Ge<sub>43</sub>As<sub>6</sub>Se<sub>51</sub> glass
functional: ML-r2SCAN+rVV10
remark: a learned potential made the glass
formation energy per atom: -0.13 eV atom⁻¹